Surrogate-model predictions for possibly hypothetical materials

Calculations on AsNNb3 (Cmcm, No. 63) with ML-r2SCAN yield an Im ε_inter at ħω = 5 eV of 9.8.
With ML-r2SCAN, we obtain for AuRuZr2 (P4/mmm, No. 123) an Im ε_inter at ħω = 5 eV of 11.3.
Calculations on La3SrZn4 (P4/mmm, No. 123) with ML-r2SCAN yield an Im ε_inter at ħω = 5 eV of 5.44.
With ML-r2SCAN, we obtain for Nb2Ru2In (Cmcm) an Im ε_inter at ħω = 5 eV of 13.5.